Estimates for ideal, clean interfaces

Calculations on the TiSi2(111) (Fddd)/MnAs(10-10) (P6_3/mmc) interface with ML-predicted r2SCAN+rVV10 yield a work of separation W_sep of 1.92 J m⁻².

Calculations on the LiZn(110) (Fd-3m)/Tm(10-11) (P6_3/mmc) interface with ML-predicted r2SCAN+rVV10 yield a work of separation W_sep of 2.02 J m⁻².

Calculations on the LaZn5(11-21) (P6/mmm)/Ni3Si(110) (Pm-3m) interface with ML-predicted r2SCAN+rVV10 yield a work of separation W_sep of 3.6 J m⁻².

With ML-predicted r2SCAN+rVV10, we obtain for Im-3m Nb(100) on P63/mmc Pm(0001) a work of separation W_sep of 2.9 J m⁻².

With ML-predicted r2SCAN+rVV10, we obtain for the GaAs(110) (F-43m)/Ca3WO6(10-1) (P2_1/c) interface a work of separation W_sep of 0.99 J m⁻².

With ML-predicted r2SCAN+rVV10, we obtain for the MgGeAs2(110) (I-42d)/Bi2GeO5(110) (Cmc2_1) interface a work of separation W_sep of 1.43 J m⁻².

Calculations on the Nb4O5(100) (P4_2/nmc)/AlInP2(112) (P-4m2) [zincblende (110)] interface with ML-predicted r2SCAN+rVV10 (remark: this method failed a lab check: work of separation) yield a work of separation W_sep of 2.29 J m⁻².

Calculations on the ZrW2(111) (Fd-3m)/Pt2Si(101) (I4/mmm) interface with ML-predicted r2SCAN+rVV10 yield a work of separation W_sep of 4.16 J m⁻².

With ML-predicted r2SCAN+rVV10, we obtain for the HoTe(100) (Fm-3m)/ScPO4(110) (I4_1/amd) interface (remark: this method failed a lab check: work of separation) a work of separation W_sep of 0.73 J m⁻².

With ML-predicted r2SCAN+rVV10, we obtain for the CsPbCl3(100) (Pm-3m)/InGaAs2(100) (P-4m2) [zincblende (110)] interface a work of separation W_sep of 0.51 J m⁻².

Calculations on the CdCN2(01-12) (R-3m)/TiO2(101) (P4_2/mnm) interface with ML-predicted r2SCAN+rVV10 yield a work of separation W_sep of 0.7 J m⁻².

With ML-predicted r2SCAN+rVV10, we obtain for the Mg(10-11) (P6_3/mmc)/NbN(10-12) (P-6m2) interface a work of separation W_sep of 2.78 J m⁻².

With ML-predicted r2SCAN+rVV10, we obtain for R-3m Ti5Al2C3(0001) on P63/mmc InSe(0001) (remark: this method failed a lab check: work of separation) a work of separation W_sep of 2.37 J m⁻².

Calculations on Li(110) on top of Sr-terminated SrHfO3(010) with ML-predicted r2SCAN+rVV10 (remark: this method failed a lab check: a work of adhesion's change between two substrates) yield a work of separation W_sep of 0.96 J m⁻².

With ML-predicted r2SCAN+rVV10, we obtain for the Ni2B(101) (I4/mcm)/CdAs2O6(10-11) (P-31m) interface (remark: this method failed a lab check: work of separation) a work of separation W_sep of 1.7 J m⁻².

With ML-predicted r2SCAN+rVV10, we obtain for P2/c InTaO4(010) on Pnma Ca2Sn(100) a work of separation W_sep of 1.68 J m⁻².

Calculations on Ga(010) on Ti-ended PbTiO3(100) (tetragonal perovskite structure) with ML-predicted r2SCAN+rVV10 (remark: this method failed a lab check: a work of adhesion's change between two substrates) yield a work of separation W_sep of 0.85 J m⁻².

Calculations on the ScAl3(110) (Pm-3m)/MnPt(110) (P4/mmm) interface with ML-predicted r2SCAN+rVV10 yield a work of separation W_sep of 3.32 J m⁻².

Calculations on the Nb3Sn(100) (Pm-3n)/YbIn(100) (Pm-3m) interface with ML-predicted r2SCAN+rVV10 yield a work of separation W_sep of 2.99 J m⁻².

Calculations on the ZrPtGe(101) (Pnma)/HfW2(110) (Fd-3m) interface with ML-predicted r2SCAN+rVV10 yield a work of separation W_sep of 4.27 J m⁻².

Calculations on P6222 TaGe2(10-10) on I-42d CuInS2(101) with ML-predicted r2SCAN+rVV10 (remark: this method failed a lab check: work of separation) yield a work of separation W_sep of 1.56 J m⁻².

With ML-predicted r2SCAN+rVV10, we obtain for the BaSnO3(100) (Pm-3m)/Li2Se(110) (Fm-3m) interface a work of separation W_sep of 1.34 J m⁻².

Calculations on the Hf2Ge(112) (I4/mcm)/CrB4(001) (Pnnm) interface with ML-predicted r2SCAN+rVV10 yield a work of separation W_sep of 4.53 J m⁻².

With ML-predicted r2SCAN+rVV10, we obtain for the Ir3Si(101) (I4/mcm)/SrMg2As2(10-11) (P-3m1) interface (remark: this method failed a lab check: work of separation) a work of separation W_sep of 1.66 J m⁻².